Estimated by a model fitted to DFT

formula, system, theory, "binding energy (Y_B× + Zn_B× → (Y_B–Zn_B)×, energy cost of separating the pair) [eV]"
cubic BN, Y on B's site next to Zn on B's site, ML-DFT-HSE06, 0.63